| crystal | symmetry | case | theory | remark | result |
|---|---|---|---|---|---|
| PtRhV | C2/m, #12 | - | ML-r2SCAN meta-GGA | - | formation energy -0.50 eV/atom |
| BaC2O2N4·3H2O | Pnma, #62 | - | ML-r²SCAN+rVV10 | - | shear modulus 12.9 GPa |
| Zn6As2H2WO15 | P-1 | - | ML-r2SCAN meta-GGA | - | static dielectric constant 11.4 |
| amorphous tungsten-nickel-niobium-molybdenum (73 at.% W, 12 at.% Ni, 9 at.% Nb and 6 at.% Mo) | - | - | ML-r2SCAN meta-GGA | a learned potential made the glass; the modulus is about 15% above a fully relaxed glass's | Young's modulus 202 GPa |
| AgS4ScSn | I-4, #82 | (100)-oriented surface | ML-r2SCAN meta-GGA | - | surface energy 0.40 J/m2 |
| 1L-α-In2Se3 (octahedral In down)/AuAl2(111) | - | - | ML-r²SCAN+rVV10 with HSE06 band edges | this method failed a lab check | electron barrier -0.44 eV |
| a-HfO2–largely disordered Sr3La interface | - | - | ML-r2SCAN meta-GGA | a learned potential made the glass; this method failed a lab check | effective work function 3.25 eV |
| amorphous germanium-arsenic-selenium (36 at.% Ge, 27 at.% As and 37 at.% Se) | - | - | ML-r²SCAN+rVV10 | a learned potential made the glass | density 4.72 g/cm³ |